Neural-network predictions for materials that may not exist (not simulated directly):

| crystal | symmetry | case | method | remark | result |
|---|---|---|---|---|---|
| monoclinic SbAs2O7 | P21/m | - | ML-r2SCAN+U | without LO-TO splitting | highest zone-center phonon 957 cm⁻¹ |
| triclinic AlNbO4 | P-1 | (010) slab | ML-r2SCAN+rVV10 | - | ionization energy 7.44 eV |
| Nb5Te4(100) contact to InGaN2(010) [wurtzite (10-10)] | - | - | ML-r2SCAN+rVV10 with HSE06 band edges | this method failed a lab check | electron barrier -0.02 eV |
| hexagonal Al4Au2InGa | P-6m2 | - | ML-r²SCAN | - | plasma frequency 6.01 eV |
| 1L MoS2/amorphous Ga0.6Zr0.4O1.7 interface | - | - | ML-r2SCAN with hybrid band edges | a learned potential made the glass; this method failed a lab check | electron barrier 1.24 eV |
| orthorhombic TmMg12Cu3Au38 | Pmc21 | - | ML-r²SCAN | - | shear modulus 27.8 GPa |
| amorphous Hf57Ni23Ba20 oxide | - | - | ML-r2SCAN with HSE06's shift | a learned potential made the glass; this method failed a lab check | estimated Tauc gap 4.81 eV |
| crystalline TiV/amorphous ZrO2 | - | - | ML-r²SCAN | a learned potential made the glass | unrelaxed work of separation 4.67 J/m² |
| orthorhombic Gd3NSe3 | Pnma | - | ML-HSE | - | estimated band gap 1.94 eV |
| interface between Ca2In and β-Ga2O3(100) | - | - | ML-r2SCAN with HSE06 band edges | this method failed a lab check | electron barrier 0.14 eV |
| rhombohedral AlBi3O6 | R3 | - | ML-r²SCAN | - | bulk modulus 81 GPa |
| Td-MoTe2 contact to 1L MoSe2 | - | - | ML-r2SCAN+rVV10 | - | unrelaxed work of separation 0.27 J/m² |
| Mg3V2O8 | R-3m | Tm on Mg's site | ML-HSE | further charges may be stable; 4f levels left out | transition level above valence band (+1/0) 4.02 eV |
| film of YAlO3(100) on trigonal La2O3(0001), coincidence cell 2 | - | - | ML-r2SCAN+rVV10 | this method failed a lab check | work of separation 1.76 J/m² |
| Ra7Cd4As4Te5 | R-3m | neutral Te vacancy, Te-rich | ML-r2SCAN+rVV10 | - | formation energy 4.16 eV |
| Cs3Nb9Cu2O25 | C2/m | (100) surface, from the bulk band edges | ML-HSE | - | ionization energy 3.85 eV |
| rhombohedral SrBiFeTiO6 | R3 | - | ML-HSE06, on the structure from r2SCAN+U | - | electronic permittivity 5.46 |
| Ti3Ni2Rh2 | C2/m | neutral Rh vacancy, Rh-rich | ML-r²SCAN | - | formation energy 2.57 eV |
| LiMnCl4 | P2/m | - | ML-r2SCAN+U+rVV10 | - | estimated band gap 0.81 eV |
| cubic Ba2GaNbO6 | Fm-3m | K replacing Ba | ML-r2SCAN with HSE06 band edges | further charges may be stable | transition level above valence band (0/-1) 0.52 eV |
| rhombohedral Ni16Sn15WO48 | R3 | (11-20) slab | ML-r²SCAN | - | surface energy 1.41 J/m² |
| hexagonal TiCrCAs | P-6m2 | - | ML-r²SCAN | - | formation energy -0.57 eV per atom |
| rhombohedral Ti2AlC | R-3m | (0001) slab | ML-r²SCAN | - | work function 4.52 eV |
| MoAl6O12 | P-3c1 | - | ML-r²SCAN | - | estimated band gap 2.31 eV |
| rhombohedral YPaTe4 | R-3m | Pa-site vacancy | ML-DD-RSH-CAM | further charges may be stable | transition level above valence band (0/-1) 0.35 eV |
| monoclinic Be3Al4Zn9In4O24 | P2 | - | ML-r²SCAN | - | shear modulus 71 GPa |
| monoclinic AgAs2 | P21/c | - | ML-HSE | - | formation energy 0.01 eV per atom |
| SrAu2O4 | I41/a | - | ML-r²SCAN | - | hole mass 4.6 m_e |
| cubic LaNiBi | F-43m | - | ML-r²SCAN | - | mean linear thermal expansion at 300 K 13.4 ppm/K |
| tetragonal Cs3NaUC3O11 | I-4m2 | - | ML-HSE | - | estimated band gap 3.98 eV |
| Ca-doped Al at 450 K | - | - | ML-r²SCAN | - | free energy of segregation to grain boundaries -1.12 eV |
| SrRh2O4 | Pna21 | neutral O vacancy, O-rich | ML-r²SCAN | - | formation energy 3.02 eV |